1. ZnSc₄Al₆O₁₆ in C2/m, #12: ML-r2SCAN estimated E_gap 4.18 eV
2. melt-quenched amorphous Ge₁₂Si₁₅Sb₈Se₆₅ (at.%): ML-r2SCAN (remark: a learned potential made the glass) static relative permittivity 8.7
3. Cs₂Mo₇O₂₂ in C2/c, #15: ML-HSE06 estimated E_gap 4.03 eV
4. Ru(101̄0) contact to ML h-BN: ML-r2SCAN+rVV10 work of separation without relaxation 0.74 J/m^2
5. Au12Ir5B17 in P3m1: ML-r2SCAN estimated E_gap 0.00 eV
6. W(110)/Ta-terminated Ta₂N(101̄1) interface: ML-r2SCAN+rVV10 (remark: this method failed a lab check) interfacial work of separation 5.20 J/m^2
7. Y₇Sc₂₄NbO₄₈ in R3̄, #148: ML-r2SCAN mean linear CTE at 300 K 7.7 ppm/K
8. YAuO2 in R-3m: ML-r2SCAN electronic part of the relative permittivity at the r²SCAN level 5.12
9. melt-quenched amorphous Si₀.₅₅Ca₀.₂₂B₀.₁₆Y₀.₀₇O₀.₃₇N₀.₈₆₃: ML-r2SCAN (remark: a learned potential made the glass) static relative permittivity 10.2
10. amorphous As96Sc4 oxide: an ML model of a learned potential mass per unit volume 3.52 g/cm3
11. melt-quenched amorphous Si₀.₄₂Y₀.₄Ti₀.₁₈O₁.₂₆₅N₀.₃₅₇: ML-r2SCAN (remark: a learned potential made the glass) estimated gap with tail states 2.57 eV
12. NdLaO₂(O₂) in Cm, #8: ML-r2SCAN rigidity modulus 52 GPa
13. Tl(0001) contact to ML WSSe (S side down): ML-r2SCAN+rVV10 with HSE06 band edges (remark: this method failed a lab check) n-SBH 0.21 eV
14. Na5Li3Ag2S5 in Fddd: ML-r2SCAN+rVV10 effective mass of holes 1.40 m_0
15. MnO(SeO4) in C2/c: ML-r2SCAN+U rigidity modulus 56 GPa
16. PtZn on amorphous ZrO2: ML-r2SCAN (remark: a learned potential made the glass; this method failed a lab check) metal gate effective work function 4.26 eV
17. MoN in I4̄3m, #217: ML-PBEsol ρ(300 K) 54 μΩ·cm
18. TiNiSn(110) (F4̄3m) on HgO(100) (Fm3̄m): ML-r2SCAN+rVV10 with HSE06 band edges valence band offset ΔEv (positive if lower in HgO) 0.76 eV
19. Ag4ZrSe4 in P-43m, (100) surface: ML-r2SCAN+rVV10 surface energy γ 0.39 J/m^2
20. amorphous Ag70B17Y13 oxynitride with 18% N: ML-r2SCAN+rVV10 (remark: a learned potential made the glass) Young's modulus E 61 GPa
21. (NH₄)₂WS₄ in P2/c, #13: ML-r2SCAN+rVV10 formation energy -0.48 eV/atom
22. CsRbGdLuO₄ in P2/m, #10, (001) surface: ML-r2SCAN+rVV10 VBM depth below vacuum 1.51 eV
23. Rb₄Ba₃NiBi₄F₂₄ in P6̄, #174: ML-r2SCAN+U effective mass of holes 20.7 m_0
24. La₄MnSe₇ in Cm, #8, (210) surface: ML-r2SCAN VBM depth below vacuum 5.15 eV
25. CaMg₂/CdTe(001) interface: ML-r2SCAN with HSE06 band edges (remark: this method failed a lab check) n-SBH -0.16 eV
26. Zn₃Fe₂SiS₈ in P4̄, #81: ML-r2SCAN rigidity modulus 26.3 GPa
27. Al₀.₁₈₇₅Ga₀.₈₁₂₅As₀.₃₁₂₅Sb₀.₆₈₇₅/In₀.₁₈₇₅Ga₀.₈₁₂₅As₀.₀₆₂₅Sb₀.₉₃₇₅ heterojunction, pseudomorphic on InP(001): ML-HSE06 + SOC (remark: this method failed a lab check) valence band offset ΔEv (positive if lower in In₀.₁₈₇₅Ga₀.₈₁₂₅As₀.₀₆₂₅Sb₀.₉₃₇₅) -0.38 eV
28. ErTi2NbSiRu2C2 in Cmcm: ML-PBEsol ρ(300 K) 61 μΩ·cm
29. Pb₃O₂ in Pmmn, #59: ML-r2SCAN+rVV10 formation energy -0.95 eV/atom
30. ZrGaAgAu in Imma, #74: ML-r2SCAN estimated E_gap 0.00 eV
31. Li₂CeSe₃ in C2/c, #15: ML-HSE06 estimated E_gap 1.74 eV
32. Y₅Zn₁₂Ge₁₀Ir₈ in P6̄m2, #187: ML-r2SCAN ρ(300 K) 67 μΩ·cm